compound  space group  theory  result
CaMn3Nb6Al  P-6m2  ML-r²SCAN  plasma frequency 2.29 eV
Sr2CoCuGa4  Amm2  ML-r²SCAN  plasma frequency 3.00 eV
In2GaSn3  Cmmm  ML-r²SCAN, from the Fermi surface  ⟨ħω_p⟩ 8.99 eV
Ag6As3SeS2  C2/m  ML-r²SCAN+rVV10  plasma frequency 3.20 eV
Ta3Fe4Al  P4/mmm  ML-r²SCAN  plasma frequency 3.23 eV
Ir5B4  P63/mmc  ML-r²SCAN  plasma frequency 4.72 eV
V7S8  C2  ML-r²SCAN  plasma frequency 0.44 eV
Y6In4N7O  P4/mmm  ML-r²SCAN  plasma frequency 3.22 eV
La3NpFe3Ge3N5  P4/nmm  ML-r²SCAN  plasma frequency 2.03 eV
LuNi4Cd  F-43m  ML-r²SCAN  plasma frequency 3.76 eV
Hf2Pa3Si3SnRh12  Cmc21  ML-r²SCAN, from the Fermi surface  ⟨ħω_p⟩ 1.89 eV
IrTeZn2  Cmcm  ML-r²SCAN  plasma frequency 3.89 eV
Fe4Rh3  Pmna  ML-r²SCAN  plasma frequency 4.74 eV
KBa4La2Ga2Sn3Pt18  R-3m  ML-r²SCAN  plasma frequency 2.64 eV
ordered YZn2.5Mg1.5  Ibam  ML-r²SCAN  plasma frequency 4.53 eV
CaPtZn2  Cmcm  ML-r²SCAN  plasma frequency 4.92 eV